LiMg2Ni3H9 (P-3m1) / ML-PBEsol / electrical resistivity at 300 K 4.23 μΩ·cm
Ca5GeSi2 (I4/mmm) / ML-r2SCAN / electrical resistivity at 300 K 86 μΩ·cm
WMoTe2S2 (Pmn2_1) / ML-r2SCAN / electrical resistivity at 300 K 78 μΩ·cm
PdCu2Be6 (I41/amd) / ML-PBEsol / electrical resistivity at 300 K 8.3 μΩ·cm
ScTiSn (P-62m) / ML-r2SCAN / electrical resistivity at 300 K 97 μΩ·cm
VIn3 (C2) / ML-r2SCAN / electrical resistivity at 300 K 79 μΩ·cm
TiV7Ge2 (I4/mmm) / ML-r2SCAN / electrical resistivity at 300 K 87 μΩ·cm
Cu3Nb4O14 (P2_1/c) / ML-r2SCAN / electrical resistivity at 300 K 119 μΩ·cm
TiMn4NbSb2 (Fm-3m) / ML-PBEsol / electrical resistivity at 300 K 57 μΩ·cm
La2Rh2Ga (R3) / ML-r2SCAN / electrical resistivity at 300 K 200 μΩ·cm
Be2Al3In (P6_3/mmc) / ML-r2SCAN / electrical resistivity at 300 K 8.2 μΩ·cm
NaGaSi (P63mc) / ML-r2SCAN / electrical resistivity at 300 K 63 μΩ·cm
Ru7RhSi8 (P4/mmm) / ML-r2SCAN / electrical resistivity at 300 K 7.6 μΩ·cm
LaNi4Zn8 (P2/m) / ML-r2SCAN / electrical resistivity at 300 K 26.2 μΩ·cm
Ta8B7Mo4Pt (P4/mbm) / ML-PBEsol + spin-orbit coupling / electrical resistivity at 300 K 41.8 μΩ·cm
Th2Zn6Ga6FeNi15 (R-3m) / ML-r2SCAN / electrical resistivity at 300 K 45.0 μΩ·cm